A machine-learned model estimated all of the following values to approximate the stated functional; they are not calculations or measurements. Some random noise has been added.

Turning to an yttrium substitutional on gallium paired with a tungsten interstitial (Y_Ga–W_i) in alpha-gallium mononitride, the ML-predicted HSE06 hybrid DFT complex binding energy (positive means attraction) for neutral pair from neutral constituents amounts to about 0.6 eV.
Using ML-predicted HSE06 hybrid DFT, we find that the complex binding energy (energy cost of separating the pair) for neutral defects for H_Si-Y_Si in zinc blende Si0.5Ge0.5 (ordered alloy structure) is about 2.4 eV.
Entry for the Ru_i defect bound to the vacancy-centred As4V cluster in diamond cubic silicon (Fd-3m, cubic) (remark: all defects neutral): ML-predicted HSE06 hybrid DFT stepwise interstitial binding energy = 1.4 eV.
The segregation energy per dopant atom for an interstitial Ag atom at the interface of LaZn on Si (100) (remark: an idealized interface), according to ML-predicted r2SCAN meta-GGA, is about -2.5 eV.
The ML-predicted HSE06 hybrid DFT number for the E_b (energy released on pairing) for neutral pair from neutral constituents of a La–Ta defect pair (La_Zn–Ta_Zn) in wurtzite ZnO (P63mc, #186) is 0.10 eV.
The entry for the NiAl (110)/fluorite-type CoSi$_{2}$ (111) junction incorporating B impurities at 2.0e14 cm⁻² (remark: this method has passed no lab check, and failed one on pairs that react) records the ML-predicted r2SCAN+rVV10 work of separation (relaxed, with the impurity staying on whichever surface gives the lower energy) as 2.9 J/m².
Turning to the Ag (111)/rutile-type OsO$_{2}$ (101) interface after the addition of 7.2e14 atoms/cm² of N (remark: not checked against measurements), the ML-predicted r2SCAN meta-GGA work of separation (relaxed separated slabs minus the joined interface, per unit area, with the impurity on its preferred side) amounts to about 0.3 J/m².
Within ML-predicted r2SCAN+rVV10, the relaxed work of separation for the K (110)/rock salt-type TiN (110) boundary decorated with 3.5e14 atoms/cm² of B (remark: this method has passed no lab check, and failed one on pairs that react) comes to 0.77 J/m².
Note that the ML-predicted HSE06 hybrid DFT complex binding energy for neutral pair from neutral constituents (> 0 is attractive) for a Cu–Te defect pair (Cu$_{\mathrm{i}}$–Te$_{\mathrm{O}}$) in antiferrodistortive STO is 0.47 eV.
For a S–Zn defect pair (S_{O}–Znᵢ) in anatase TiO₂ (I4₁/amd, #141), the binding energy (positive if they attract) (between neutral defects) at the ML-predicted HSE06 hybrid DFT level of theory is about 0.3 eV.
If ML-predicted r2SCAN meta-GGA is used for a film of Pt (001) on Si$_{3}$N$_{4}$ (0001) (β-silicon nitride type) with Cl at an areal density of 10.7 nm^-2 at the interface (remark: not checked against measurements), the resulting relaxed work of separation (impurity left on the energetically preferred surface) is about 0.85 J/m².
This section concerns indium incorporated on the silicon sublattice next to rhenium incorporated on the germanium sublattice in zincblende Si0.5Ge0.5 (long-range-ordered alloy), whose complex binding energy (neutral defects, isolated defects minus complex) in ML-predicted HSE06 hybrid DFT is -0.1 eV.
Question: For an interface between IrSi and Si (110) containing the C-on-Si substitution (remark: an idealized interface), what is the segregation energy (minimum dopant energy over interface sites minus its energy within the semiconductor) in ML-predicted r2SCAN meta-GGA? Answer: 0.10 eV.
For a complex of Cl occupying one Se site and As occupying one Se site at nearest-neighbour separation in monolayer WSe$_{2}$, the neutral-state binding energy at the ML-predicted HSE06 hybrid DFT level of theory is 1.5 eV.
